1. sodium magnesium aluminum fluoride (NaMgAlF<sub>6</sub>) (No. 150): ML-r2SCAN largest energy harvesting figure of merit e<sub>31</sub>,f²/ε 0.2 GPa
2. ordered Mg<sub>0.125</sub>Cd<sub>0.875</sub>O (No. 216): ML-r2SCAN+rVV10 and r2SCAN largest energy harvesting figure of merit e<sub>31</sub>,f²/ε 14.6 GPa